Surrogate-model predictions

ML-estimated r²SCAN+rVV10 run on F-43m SiC(110) on I-42d CuGaTe2(110) finished: work of separation = 1.5 J/m²
ML-estimated r²SCAN+rVV10 run on Co(0001) on Ru-ended RuSi(111) (caesium chloride structure) (remark: this method has passed no lab check, and failed one on pairs that react) finished: work of separation = 3.6 J/m²
ML-estimated r²SCAN+rVV10 run on Pm-3m TmMg(100) on Fm-3m Al(100) finished: work of separation = 2.5 J/m²
ML-estimated r²SCAN+rVV10 run on Fm-3m ThN(100) on Fm-3m Pd(110) finished: work of separation = 3.8 J/m²
ML-estimated r²SCAN+rVV10 run on cubic HfW2(100) on an A15 Nb3Te(100) substrate finished: work of separation = 5.6 J/m²
ML-estimated r²SCAN+rVV10 run on Ga(010)/Si-ended W5Si3(110) (W5Si3 type) interface (remark: this method has passed no lab check, and failed one on pairs that react) finished: work of separation = 2 J/m²
ML-estimated r²SCAN+rVV10 run on orthorhombic IrSi(101) on a cubic NaF(100) substrate (remark: this method failed a lab check: work of separation) finished: work of separation = 0.5 J/m²
ML-estimated r²SCAN+rVV10 run on rhombohedral RhF3(01-12) on a hexagonal WS2(0001) substrate finished: work of separation = 0.4 J/m²
ML-estimated r²SCAN+rVV10 run on P63/mmc Co(10-11) on I4/mmm NbGa3(001) finished: work of separation = 3.7 J/m²
ML-estimated r²SCAN+rVV10 run on La(001)/Al2O3(100) (β-gallia structure) interface (remark: this method failed a lab check: a work of adhesion's change between two substrates) finished: work of separation = 0.6 J/m²
ML-estimated r²SCAN+rVV10 run on orthorhombic ScGe(010) on a cubic ScB12(110) substrate finished: work of separation = 2.9 J/m²
ML-estimated r²SCAN+rVV10 run on P-62m Pt2Ge(10-10) on I41/a BaMoO4(112) (remark: this method failed a lab check: work of separation) finished: work of separation = 0.7 J/m²